Surrogate-model predictions (not first-principles results):

Task: estimate the ML-DFT-r2SCAN result for F6 K2 Pa1 (space group No. 136).
Answer: frequency of the highest longitudinal optical (LO) mode at the Γ point 492 cm⁻¹

Q: What does ML-DFT-r2SCAN give for Bi1 O18 Sb3 Se6 (space group No. 3)?
A: The frequency of the highest longitudinal optical (LO) mode at the Γ point is 867 cm⁻¹.

Task: estimate the ML-r2SCAN+rVV10 result for As2 Ba1 Be2 (space group No. 140).
Answer: frequency of the highest longitudinal optical (LO) mode at the Γ point 551 cm⁻¹

Q: What does ML-DFT-r2SCAN give for Cr2 K2 Pu1 S6 (space group No. 12)?
A: The frequency of the highest longitudinal optical (LO) mode at the Γ point is 345 cm⁻¹.